Values estimated by a neural network for known or invented materials.

Q: What does ML-r2SCAN with HSE06's shift give for amorphous La43Al22Hf18Zr17 oxynitride with 38% N (remark: a learned potential made the glass; this method failed a lab check)?
A: The predicted optical band gap (Tauc) is 3.43 eV.

Q: What does ML-r2SCAN with HSE06's shift give for amorphous Cu61Si39 oxynitride with 50% N (remark: a learned potential made the glass; this method failed a lab check)?
A: The predicted optical band gap (Tauc) is 3.22 eV.

Q: What does ML-r2SCAN with HSE06's shift give for amorphous B49Si41N10 oxide (remark: a learned potential made the glass; this method failed a lab check)?
A: The predicted optical band gap (Tauc) is 6.73 eV.

Q: What does ML-r2SCAN with HSE06's shift give for amorphous Si57Al37B6 oxynitride with 43% N (remark: a learned potential made the glass; this method failed a lab check)?
A: The predicted optical band gap (Tauc) is 5.23 eV.

Task: estimate the ML-r2SCAN with HSE06's shift result for a-SiO<sub>2</sub>-La<sub>2</sub>O<sub>3</sub>-Al<sub>2</sub>O<sub>3</sub>-HfO<sub>2</sub> (22.4 mol% HfO<sub>2</sub>, 18.4 mol% La<sub>2</sub>O<sub>3</sub> and 13.2 mol% Al<sub>2</sub>O<sub>3</sub>, balance SiO<sub>2</sub>) (remark: a learned potential made the glass; this method failed a lab check).
Answer: predicted optical band gap (Tauc) 6.17 eV

Q: What does ML-r2SCAN with HSE06's shift give for a-Al<sub>0.69</sub>B<sub>0.31</sub>O<sub>x</sub>N<sub>y</sub> (N/(N+O) = 0.42) (remark: a learned potential made the glass; this method failed a lab check)?
A: The predicted optical band gap (Tauc) is 4.91 eV.

Q: What does ML-r2SCAN with HSE06's shift give for amorphous Al<sub>2</sub>O<sub>3</sub>/Bi<sub>2</sub>O<sub>3</sub>-doped WO<sub>3</sub> (8.6 mol% Al<sub>2</sub>O<sub>3</sub> and 5.7 mol% Bi<sub>2</sub>O<sub>3</sub>) (remark: a learned potential made the glass; this method failed a lab check)?
A: The predicted optical band gap (Tauc) is 4.08 eV.

Task: estimate the ML-r2SCAN with HSE06's shift result for a-W<sub>0.85</sub>Hf<sub>0.15</sub>O<sub>2.85</sub> (remark: a learned potential made the glass; this method failed a lab check).
Answer: predicted optical band gap (Tauc) 4.04 eV

Q: What does ML-r2SCAN with HSE06's shift give for a-Ga<sub>8</sub>In<sub>6</sub>Te<sub>86</sub> (remark: a learned potential made the glass; this method failed a lab check)?
A: The predicted optical band gap (Tauc) is 0.60 eV.

Task: estimate the ML-r2SCAN with HSE06's shift result for amorphous As6Se68Te26 (remark: a learned potential made the glass; this method failed a lab check).
Answer: predicted optical band gap (Tauc) 0.96 eV

Task: estimate the ML-r2SCAN with HSE06's shift result for amorphous La70Ca30 oxide (remark: a learned potential made the glass; this method failed a lab check).
Answer: predicted optical band gap (Tauc) 4.71 eV

Task: estimate the ML-r2SCAN with HSE06's shift result for a-Zr<sub>0.89</sub>P<sub>0.11</sub>O<sub>2.055</sub> (remark: a learned potential made the glass; this method failed a lab check).
Answer: predicted optical band gap (Tauc) 5.13 eV

Q: What does ML-r2SCAN with HSE06's shift give for a-Hf<sub>0.96</sub>Zr<sub>0.04</sub>O<sub>2</sub> (remark: a learned potential made the glass; this method failed a lab check)?
A: The predicted optical band gap (Tauc) is 5.42 eV.

Task: estimate the ML-r2SCAN with HSE06's shift result for amorphous Hf73La27 oxynitride with 43% N (remark: a learned potential made the glass; this method failed a lab check).
Answer: predicted optical band gap (Tauc) 3.32 eV

Task: estimate the ML-r2SCAN with HSE06's shift result for a-Zr<sub>0.52</sub>Si<sub>0.48</sub>O<sub>x</sub>N<sub>y</sub> (N/(N+O) = 0.45) (remark: a learned potential made the glass; this method failed a lab check).
Answer: predicted optical band gap (Tauc) 3.55 eV

Task: estimate the ML-r2SCAN with HSE06's shift result for a-Al<sub>0.74</sub>B<sub>0.26</sub>O<sub>x</sub>N<sub>y</sub> (N/(N+O) = 0.61) (remark: a learned potential made the glass; this method failed a lab check).
Answer: predicted optical band gap (Tauc) 4.48 eV

Task: estimate the ML-r2SCAN with HSE06's shift result for amorphous Sb50Te33S17 (remark: a learned potential made the glass; this method failed a lab check).
Answer: predicted optical band gap (Tauc) 0.61 eV

Task: estimate the ML-r2SCAN with HSE06's shift result for amorphous Ti87Fe13 oxide (remark: a learned potential made the glass; this method failed a lab check).
Answer: predicted optical band gap (Tauc) 3.92 eV

Q: What does ML-r2SCAN with HSE06's shift give for amorphous SiO<sub>2</sub>/Ta<sub>2</sub>O<sub>5</sub>/La<sub>2</sub>O<sub>3</sub>-doped HfO<sub>2</sub> (17.2 mol% SiO<sub>2</sub>, 4.8 mol% Ta<sub>2</sub>O<sub>5</sub> and 2.7 mol% La<sub>2</sub>O<sub>3</sub>) (remark: a learned potential made the glass; this method failed a lab check)?
A: The predicted optical band gap (Tauc) is 5.29 eV.

Q: What does ML-r2SCAN with HSE06's shift give for a-Al<sub>56</sub>B<sub>4</sub>Ge<sub>40</sub> (remark: a learned potential made the glass; this method failed a lab check)?
A: The predicted optical band gap (Tauc) is 1.39 eV.

Task: estimate the ML-r2SCAN with HSE06's shift result for a-SiO<sub>2</sub>-HfO<sub>2</sub>-Al<sub>2</sub>O<sub>3</sub> (35.5 mol% HfO<sub>2</sub> and 7.5 mol% Al<sub>2</sub>O<sub>3</sub>, balance SiO<sub>2</sub>) (remark: a learned potential made the glass; this method failed a lab check).
Answer: predicted optical band gap (Tauc) 6.14 eV

Q: What does ML-r2SCAN with HSE06's shift give for amorphous B55Te45 oxynitride with 27% N (remark: a learned potential made the glass; this method failed a lab check)?
A: The predicted optical band gap (Tauc) is 3.09 eV.

Task: estimate the ML-r2SCAN with HSE06's shift result for a-Y<sub>0.57</sub>Mg<sub>0.25</sub>Hf<sub>0.18</sub>O<sub>x</sub>N<sub>y</sub> (N/(N+O) = 0.05) (remark: a learned potential made the glass; this method failed a lab check).
Answer: predicted optical band gap (Tauc) 4.48 eV

Task: estimate the ML-r2SCAN with HSE06's shift result for amorphous La64Mg19Hf17 oxide (remark: a learned potential made the glass; this method failed a lab check).
Answer: predicted optical band gap (Tauc) 5.15 eV